Surrogate-model predictions

theta-Al2O3 (C2/m), pair made of Ga incorporated on the Al sublattice and Ti incorporated on the Al sublattice (Ga_Al–Ti_Al); estimated HSE; pairing energy (neutral defects, isolated defects minus complex) 0 eV
m-HfO2, pair made of F incorporated on the O sublattice and a Li interstitial defect (F_O–Li_i); ML-HSE; pairing energy (F_O^{+1} + Li_i^{+1} → (F_O–Li_i)^{+2}, isolated defects minus complex) -0.19 eV
tetragonal ZrO2 (P4_2/nmc), Al_i migration, 3+ charge state; ML-predicted r²SCAN; migration barrier 2.11 eV
4H-SiC (P63mc), Ga on Si's site next to Pd on Si's site; ML-HSE (remark: shallow levels aren't counted); (-2/-3) triple acceptor level below the conduction band 0.31 eV